glassy La-S-Nb (39 at.% S and 20 at.% Nb, balance La); ML-r2SCAN+rVV10 (remark: a learned potential made the glass); density: 5.99 g/cm³
glassy hafnium aluminum niobium oxide (Al/(Hf+Al+Nb) = 0.23, Nb/(Hf+Al+Nb) = 0.03); ML-r2SCAN+rVV10 (remark: a learned potential made the glass); density: 8.26 g/cm³
amorphous Al74Ni26 oxide; ML-r2SCAN+rVV10 (remark: a learned potential made the glass); density: 3.62 g/cm³
melt-quenched amorphous Co-P-Ta (37 at.% P and 9 at.% Ta, balance Co); ML-r2SCAN (remark: a learned potential made the glass); density: 8.41 g/cm³
glassy SiNbON (33.8 at.% Si, 1.8 at.% Nb, 48.9 at.% O and 15.5 at.% N); ML-r2SCAN+rVV10 (remark: a learned potential made the glass); density: 2.62 g/cm³
amorphous Al78Hf10Sr7Zr5 oxide; ML-r2SCAN+rVV10 (remark: a learned potential made the glass); density: 4.18 g/cm³
melt-quenched amorphous Nb-Mo (12 at.% Mo, balance Nb); ML-r2SCAN (remark: a learned potential made the glass); density: 8.44 g/cm³
glassy zinc silicon zirconium oxide (Si/(Zn+Si+Zr) = 0.44, Zr/(Zn+Si+Zr) = 0.08); ML-r2SCAN+rVV10 (remark: a learned potential made the glass); density: 3.87 g/cm³
glassy Se-In-Ti (33 at.% In and 31 at.% Ti, balance Se); ML-r2SCAN+rVV10 (remark: a learned potential made the glass); density: 5.58 g/cm³
glassy Se-Ga-Sb (30 at.% Ga and 14 at.% Sb, balance Se); ML-r2SCAN+rVV10 (remark: a learned potential made the glass); density: 4.96 g/cm³
glassy zinc tin gallium aluminum oxide (Sn/(Zn+Sn+Ga+Al) = 0.31, Ga/(Zn+Sn+Ga+Al) = 0.16, Al/(Zn+Sn+Ga+Al) = 0.09); ML-r2SCAN+rVV10 (remark: a learned potential made the glass); density: 5.76 g/cm³
amorphous Zr54Pb46 oxide; ML-r2SCAN+rVV10 (remark: a learned potential made the glass); density: 6.71 g/cm³
glassy SiAlBaON (16.9 at.% Si, 16 at.% Al, 11.6 at.% Ba, 27.8 at.% O and 27.8 at.% N); ML-r2SCAN+rVV10 (remark: a learned potential made the glass); density: 3.84 g/cm³
glassy Te-W-Se (17 at.% W and 12 at.% Se, balance Te); ML-r2SCAN+rVV10 (remark: a learned potential made the glass); density: 6.12 g/cm³
amorphous Si67Al26Zr7 oxynitride with 74% N; ML-r2SCAN+rVV10 (remark: a learned potential made the glass); density: 3.22 g/cm³
amorphous Co80Fe8Si12; ML-r2SCAN (remark: a learned potential made the glass); density: 8.26 g/cm³
glassy bismuth niobium oxide (Bi$_{0.76}$Nb$_{0.24}$O$_{1.74}$); ML-r2SCAN+rVV10 (remark: a learned potential made the glass); density: 7.61 g/cm³
glassy Ge-Te-Sn-Fe (28 at.% Te, 12 at.% Sn and 5 at.% Fe, balance Ge); ML-r2SCAN+rVV10 (remark: a learned potential made the glass); density: 5.65 g/cm³
glassy titanium lanthanum oxide (Ti$_{0.79}$La$_{0.21}$O$_{1.895}$); ML-r2SCAN+rVV10 (remark: a learned potential made the glass); density: 4.57 g/cm³
glassy Zr-Si-O (cation ratio Zr:Si = 54:46); ML-r2SCAN+rVV10 (remark: a learned potential made the glass); density: 3.93 g/cm³
glassy SiYON (24.4 at.% Si, 14.3 at.% Y, 43.5 at.% O and 17.8 at.% N); ML-r2SCAN+rVV10 (remark: a learned potential made the glass); density: 3.73 g/cm³
glassy SiBaBON (25.8 at.% Si, 14.2 at.% Ba, 1.7 at.% B, 38.5 at.% O and 19.8 at.% N); ML-r2SCAN+rVV10 (remark: a learned potential made the glass); density: 3.85 g/cm³
amorphous Fe54Hf46 oxynitride with 39% N; ML-r2SCAN+rVV10 (remark: a learned potential made the glass); density: 7.96 g/cm³
amorphous Ge7S67Se26; ML-r2SCAN+rVV10 (remark: a learned potential made the glass); density: 2.73 g/cm³